Estimates for ideal, clean interfaces

formula & functional & remark & work of separation [J m-2] \\
\hline
Fm-3m Pd(111) on R-3m MoB2(10-14) & surrogate r2SCAN+rVV10 & - & 3.91 \\
P-3m1 Ag2F(01-11) on R-3m PdCoO2(0001) & surrogate r2SCAN+rVV10 & - & 2.57 \\
SiO2(001) [P41212]/cubic BeS(110) stack & surrogate r2SCAN+rVV10 & - & 1.39 \\
Na(110)/Al2SiO5(101) (andalusite type) interface & surrogate r2SCAN+rVV10 & this method failed a lab check: a work of adhesion's change between two substrates & 0.86 \\
AgMg(110)/WO3(010) (monoclinic tungsten trioxide type) interface & surrogate r2SCAN+rVV10 & this method failed a lab check: a work of adhesion's change between two substrates & 1.28 \\
cubic Nb3Sn(100)/monoclinic ZnV2O6(201) stack & surrogate r2SCAN+rVV10 & this method failed a lab check: work of separation & 2.86 \\
hexagonal Ti2AlC(0001)/trigonal SrMg2Bi2(0001) stack & surrogate r2SCAN+rVV10 & this method failed a lab check: work of separation & 2.2 \\
tetragonal ZnSnAs2(110)/cubic GeTe(110) stack & surrogate r2SCAN+rVV10 & - & 0.79 \\
Cu3Au(111)/Si-terminated CoSi(111) (FeSi type) interface & surrogate r2SCAN+rVV10 & this method has passed no lab check, and failed one on pairs that react & 3.02 \\
cubic Li2S(111)/rhombohedral InF3(0001) stack & surrogate r2SCAN+rVV10 & - & 0.88 \\
Fm-3m DyH2(111) on P63mc ZnO(0001)B & surrogate r2SCAN+rVV10 & this method failed a lab check: work of separation & 2.59 \\
cubic TiIr3(110)/hexagonal TaSi2(10-10) stack & surrogate r2SCAN+rVV10 & - & 5.97 \\